Estimated by a model fitted to DFT

polar orthorhombic HfO2, Be on Hf's site next to C on O's site
functional: surrogate HSE06
remark: shallow levels aren't counted
thermodynamic +2/0 level above the valence band: 3.69 eV

Si (Fd-3m), 0 state of Cr_i, diamond-cubic
functional: ML-r2SCAN
energy barrier for diffusion (excluding formation): 0.87 eV

4H-SiC (P63mc), Cl_C substitutional defect with a single N interstitial as its nearest neighbour
functional: estimated HSE06
remark: shallow levels aren't counted
(+1/0) level measured from the valence band maximum: 2.46 eV